Values estimated by a neural network for real and hypothetical materials

ML-r2SCAN gives zirconium niobium titanium oxide glass (Zr<sub>0.62</sub>Nb<sub>0.27</sub>Ti<sub>0.11</sub>O<sub>2.135</sub>) (remark: a learned potential made the glass) a static dielectric constant of 24.2.